Predictions of a model fitted to DFT for known or invented materials

a-Al2O3–Ni3Cr interface, with 4.5 O/nm² at the interface; ML-r2SCAN (remark: a learned potential made the glass); unrelaxed work of separation: 2.01 J/m²
a-ZrO2–CrNb interface; ML-r2SCAN (remark: a learned potential made the glass); unrelaxed work of separation: 3.26 J/m²
crystalline Ti3TaC4 on amorphous HfO2; ML-r2SCAN (remark: a learned potential made the glass); unrelaxed work of separation: 1.60 J/m²
a-HfSiO4–largely disordered HfY interface; ML-r2SCAN (remark: a learned potential made the glass); unrelaxed work of separation: 3.66 J/m²
a-Al2O3–Zr3Sr interface; ML-r2SCAN (remark: a learned potential made the glass); unrelaxed work of separation: 2.52 J/m²
a-HfO2–crystalline Cu3Ta interface; ML-r2SCAN (remark: a learned potential made the glass); unrelaxed work of separation: 2.65 J/m²
AlRh on amorphous ZrO2; ML-r2SCAN (remark: a learned potential made the glass); unrelaxed work of separation: 2.08 J/m²
AgY on amorphous HfSiO4; ML-r2SCAN (remark: a learned potential made the glass); unrelaxed work of separation: 2.41 J/m²
a-HfSiO4–NbNi interface; ML-r2SCAN (remark: a learned potential made the glass); unrelaxed work of separation: 1.68 J/m²
a-HfO2–Cu3Al interface, with 7 O/nm² at the interface; ML-r2SCAN (remark: a learned potential made the glass); unrelaxed work of separation: 4.03 J/m²
a-HfSiO4–largely disordered Os3Ca interface, with 2 O/nm² at the interface; ML-r2SCAN (remark: a learned potential made the glass); unrelaxed work of separation: 2.36 J/m²
a-Al2O3–Hf3Ni interface, with 4.5 O/nm² at the interface; ML-r2SCAN (remark: a learned potential made the glass); unrelaxed work of separation: 3.18 J/m²